Neural-network predictions for possibly hypothetical materials.

crystal & space group & theory & imaginary dielectric function ε$_{2}$(633 nm) \\
\hline
NbNiPd & P-62m & ML-r²SCAN & 30.2 \\
Ba$_{2}$Rh$_{4}$BiGe$_{3}$ & No. 115 & ML-r²SCAN & 12.7 \\
Mn$_{3}$C$_{2}$O & No. 194 & ML-r²SCAN & 16.4 \\
Al4AuGa3 & Pmm2 & ML-r²SCAN & 35.2 \\
Th$_{3}$Co$_{2}$Si$_{3}$ & No. 63 & ML-r²SCAN & 21.9 \\
AlPdTa$_{4}$ & No. 92 & ML-r²SCAN & 25.4 \\
HfTi$_{2}$Nb$_{3}$ & No. 12 & ML-r²SCAN & 18.6 \\
CaSc2MgPt2 & P-3m1 & ML-r²SCAN & 13.6 \\
Mg$_{10}$Zn$_{2}$Ga$_{10}$Co$_{3}$ & No. 10 & ML-r²SCAN & 28.4 \\
Mg$_{3}$NiGa$_{3}$Si$_{2}$ & No. 189 & ML-r²SCAN & 37.4 \\
NbNiZn$_{2}$ & No. 59 & ML-r²SCAN & 25.4 \\
Ag$_{4}$PtIn$_{3}$ & No. 123 & ML-r²SCAN & 13.6 \\
Ca$_{3}$NiAg$_{4}$ & No. 123 & ML-r²SCAN & 11.2 \\
TaTiZn2Pd & Imm2 & ML-r²SCAN & 21.9 \\
SrPt$_{3}$Si$_{2}$ & No. 191 & ML-r²SCAN & 9.0 \\
Ca$_{2}$ZnGe$_{2}$Pt$_{3}$ & No. 139 & ML-r²SCAN & 13.8 \\
Y$_{2}$Nb$_{2}$GeSi & No. 99 & ML-r²SCAN & 20.3 \\
LaGd$_{2}$Y$_{2}$ScRu$_{2}$ & No. 160 & ML-r²SCAN & 18.7 \\
Ce$_{4}$BiTe$_{3}$ & No. 139 & ML-r2SCAN+rVV10 & 6.3 \\
CaReO$_{2}$Bi & No. 51 & ML-r²SCAN & 7.9 \\
CoPt$_{2}$Ir & No. 139 & ML-r²SCAN & 35.8 \\
Be3NiAl2 & P4/mmm & ML-r²SCAN & 28.2 \\
Sc$_{2}$PtZn$_{6}$ & No. 12 & ML-r²SCAN & 17.7 \\
Cu$_{7}$ZnAg$_{2}$ & No. 139 & ML-r²SCAN & 5.7 \\
Y$_{2}$Ge$_{3}$SbPd$_{16}$ & No. 187 & ML-r²SCAN & 24.7 \\
Al$_{6}$CrCd$_{3}$Pd$_{18}$W & No. 65 & ML-r²SCAN & 22.7 \\
YPtIn$_{4}$ & No. 63 & ML-r²SCAN & 29.4 \\
CaSc$_{8}$ & No. 139 & ML-r²SCAN & 12.0 \\
Cu$_{3}$Se$_{4}$ & No. 58 & ML-r²SCAN & 7.8 \\
TiBi$_{6}$ & No. 125 & ML-r²SCAN & 31.5 \\
Mg$_{2}$Ti$_{2}$Au & No. 12 & ML-r²SCAN & 23.6 \\
ScMgGa$_{2}$ & No. 166 & ML-r²SCAN & 25.0 \\